{"compound": "ordered Ga2.5Al7.5O13", "space_group": "R-3m", "method": "ML-r2SCAN", "dimensionless Fröhlich hole–phonon coupling constant": 7}
{"compound": "TlSr2GaTe4", "space_group": "C2", "method": "ML-r2SCAN+rVV10 and r2SCAN", "dimensionless Fröhlich hole–phonon coupling constant": 1.7}
{"compound": "AgCuTiS3", "space_group": "P2_1", "method": "ML-r2SCAN", "dimensionless Fröhlich hole–phonon coupling constant": 0.9}
{"compound": "Ga2Se2S", "space_group": "I4_1md", "method": "ML-r2SCAN+rVV10 and r2SCAN", "dimensionless Fröhlich hole–phonon coupling constant": 1.3}
{"compound": "CaMgS2", "space_group": "Fd-3m", "method": "ML-r2SCAN+rVV10 and r2SCAN", "dimensionless Fröhlich hole–phonon coupling constant": 2.2}
{"compound": "Tl2PbHfSe4", "space_group": "C2/c", "method": "ML-r2SCAN+rVV10 and r2SCAN", "dimensionless Fröhlich hole–phonon coupling constant": 0.9}
{"compound": "NaGeTaO5", "space_group": "P2_1/c", "method": "ML-r2SCAN", "dimensionless Fröhlich hole–phonon coupling constant": 7}
{"compound": "MgGeN2", "space_group": "Pna2_1", "method": "ML-r2SCAN", "dimensionless Fröhlich hole–phonon coupling constant": 1.5}
{"compound": "K2GeF6", "space_group": "P4_2/mnm", "method": "ML-r2SCAN", "dimensionless Fröhlich hole–phonon coupling constant": 19}
{"compound": "Sr4Ta2O9", "space_group": "P2_1", "method": "ML-r2SCAN", "dimensionless Fröhlich hole–phonon coupling constant": 10}
{"compound": "RbSeH", "space_group": "P2_1/m", "method": "ML-r2SCAN+rVV10 and r2SCAN", "dimensionless Fröhlich hole–phonon coupling constant": 5}
{"compound": "Ba2Sr2As2O", "space_group": "I4/mmm", "method": "ML-r2SCAN+rVV10 and r2SCAN", "dimensionless Fröhlich hole–phonon coupling constant": 1.6}
{"compound": "AgB3P2Te2", "space_group": "P-4m2", "method": "ML-r2SCAN+rVV10 and r2SCAN", "dimensionless Fröhlich hole–phonon coupling constant": 0.10}
{"compound": "ordered PbHf0.75Ti0.25O3", "space_group": "Pm", "method": "ML-r2SCAN", "dimensionless Fröhlich hole–phonon coupling constant": 2.2}
{"compound": "GaTiSbO6", "space_group": "P4_2nm", "method": "ML-r2SCAN", "dimensionless Fröhlich hole–phonon coupling constant": 2.7}
{"compound": "CuBe2GaTe4", "space_group": "I-4", "method": "ML-r2SCAN+rVV10 and r2SCAN", "dimensionless Fröhlich hole–phonon coupling constant": 0.21}
{"compound": "Ba3In2MoO9", "space_group": "Immm", "method": "ML-r2SCAN", "dimensionless Fröhlich hole–phonon coupling constant": 4}
{"compound": "BeGeSb2", "space_group": "I-42d", "method": "ML-r2SCAN+rVV10 and r2SCAN", "dimensionless Fröhlich hole–phonon coupling constant": 0.027}
{"compound": "Sr3Ca10SiN10", "space_group": "I-42d", "method": "ML-r2SCAN", "dimensionless Fröhlich hole–phonon coupling constant": 4}
{"compound": "NaSr3ThWO11", "space_group": "P312", "method": "ML-r2SCAN", "dimensionless Fröhlich hole–phonon coupling constant": 7}
{"compound": "ZnSnAsP", "space_group": "I2_12_12_1", "method": "ML-r2SCAN+rVV10 and r2SCAN", "dimensionless Fröhlich hole–phonon coupling constant": 0.14}
{"compound": "Ga4B6O15", "space_group": "R3", "method": "ML-r2SCAN", "dimensionless Fröhlich hole–phonon coupling constant": 6}
{"compound": "Sc2AlF9", "space_group": "P-3m1", "method": "ML-r2SCAN", "dimensionless Fröhlich hole–phonon coupling constant": 10}
{"compound": "orthorhombic YInO3", "method": "ML-r2SCAN", "dimensionless Fröhlich hole–phonon coupling constant": 4}
{"compound": "La2Sr2O5", "space_group": "C2/c", "method": "ML-r2SCAN", "dimensionless Fröhlich hole–phonon coupling constant": 5}
{"compound": "Li2Sc2Ti3O10", "space_group": "P4/nnc", "method": "ML-r2SCAN", "dimensionless Fröhlich hole–phonon coupling constant": 5}
{"compound": "AgAlGeSe4", "space_group": "I-4", "method": "ML-r2SCAN+rVV10 and r2SCAN", "dimensionless Fröhlich hole–phonon coupling constant": 0.8}
{"compound": "LiNdCl4", "space_group": "I4_1/a", "method": "ML-r2SCAN+rVV10 and r2SCAN", "dimensionless Fröhlich hole–phonon coupling constant": 6}
{"compound": "Ge2SiSe6", "space_group": "C2/c", "method": "ML-r2SCAN+rVV10 and r2SCAN", "dimensionless Fröhlich hole–phonon coupling constant": 1.0}
{"compound": "ordered Ti0.9Hf0.1O2", "space_group": "C2/m", "method": "ML-r2SCAN", "dimensionless Fröhlich hole–phonon coupling constant": 2.9}
{"compound": "SrCuSbS3", "space_group": "P21/m", "method": "ML-r2SCAN+rVV10 and r2SCAN", "dimensionless Fröhlich hole–phonon coupling constant": 4}
{"compound": "CsHPO3", "space_group": "P21/c", "method": "ML-r2SCAN", "dimensionless Fröhlich hole–phonon coupling constant": 18}